Estimates for ideal, clean interfaces

Cmc21 Ag2GeS3 (100) on a F-43m ScPtSb (110) substrate | ML-r2SCAN+rVV10 | work of separation: 1.15 J/m²
Ni (001) on MnP-type PtSi (011) | ML-r2SCAN+rVV10 (remark: this method has passed no lab check, and failed one on pairs that react) | work of separation: 3.66 J/m²
I4/m Hf5Te4 (110) on a P-62m Pt2Ge (11-21) substrate | ML-r2SCAN+rVV10 | work of separation: 2.08 J/m²
CuZn (110) on antifluorite-type Na2O (110) | ML-r2SCAN+rVV10 (remark: this method failed a lab check: a work of adhesion's change between two substrates) | work of separation: 1.38 J/m²
Fm-3m Au (100) on a P4/mmm Ba2Nb5O9 (001) substrate | ML-r2SCAN+rVV10 | work of separation: 1.68 J/m²
P63/mmc Er (0001) on a P4/nmm BaZrN2 (001) substrate | ML-r2SCAN+rVV10 (remark: this method failed a lab check: work of separation) | work of separation: 1.4 J/m²
Fm-3m Cu (100) on a P63/mmc Cd (0001) substrate | ML-r2SCAN+rVV10 | work of separation: 2.24 J/m²
Pm-3m LaMg (110) on an Ibam SiSe2 (010) substrate | ML-r2SCAN+rVV10 (remark: this method failed a lab check: work of separation) | work of separation: 0.76 J/m²